Estimates only: a machine-learned model predicted what each named method would give, and no value below is a calculation or measurement. Some random noise has been added.

If you need the interfacial work of separation (both surfaces relaxed, impurity retained by the one that binds it more strongly) for the NiAl(110)-on-TaN(11-20) (ε-TaN structure) interface carrying an amount of F equivalent to 0.17 ML (remark: this method has passed no lab check, and failed one on pairs that react), ML-r2SCAN+rVV10 gives 0.98 J/m2.
The ML-r2SCAN+rVV10 number for the relaxed work of adhesion of a film of Sb(0001) on LaOBr(001) (matlockite structure) with 2.9 Mn atoms per square nanometre at the interface (remark: this method failed a lab check: a work of adhesion's change between two substrates) is 0.3 J/m2.
The ML-r2SCAN data give the energy of segregation (dopant at the optimal interface site minus dopant in the semiconductor) for the Bi-on-Si substitution at the buried interface of Os-covered Si(111) (remark: an idealized interface) as about -0.6 eV.
Modelling Ni(001) on YF3(111) (β-YF3 structure) with 13.4 atoms of Ti per square nanometre between them (remark: this method failed a lab check: a work of adhesion's change between two substrates) with ML-r2SCAN+rVV10, one finds that the work of separation (relaxed, with the impurity staying on whichever surface gives the lower energy) is 1.6 J/m2.
Turning to Ba on the Al sublattice in the first coordination shell of the Nb interstitial in θ-Al2O3, the ML-HSE06 pair binding energy (neutral charge states, negative if unbound) amounts to 5.8 eV.
Result for a single Li interstitial at the IrSn/Ge(001) interface (remark: an idealized interface), ML-r2SCAN level, segregation energy (energy change on moving the dopant from inside the semiconductor to its most stable interface site): about -1.0 eV.
At the ML-HSE06 level, the total binding energy for the P2CV cluster in germanium (remark: all defects neutral) is 3.1 eV.
ML-HSE06 predicts the neutral-pair binding energy for an added Ag atom on top of the layer immediately neighbouring a single Hf atom replacing W in monolayer WS2 to be 2.09 eV.
Question: For the defect in Ge (Fd-3m) made by adding a single Cl interstitial to the Sb4V cluster, what is the capture energy (drop in energy on adding one neutral interstitial to the neutral cluster) in ML-HSE06? Answer: 1.05 eV.
Density functional theory with ML-HSE06 puts the interstitial-to-cluster binding energy for one Al atom in an interstitial position added to a complex of one vacancy and three Sb on adjoining lattice sites in silicon (remark: all defects neutral) at 3.75 eV.
